Values estimated by a neural network for possibly hypothetical materials:

compound; space group; system; theory; result
triclinic Cu3GaAl10O18; P1, triclinic; -; ML-r²SCAN; electron band mass 0.51 m0
Mg2VO3; P-3m1; (10-12) surface; an ML model of the study of adsorption in HSE06+D4 (starting from r2SCAN's structures); ΔE_H* (HSE06+D4) -0.07 eV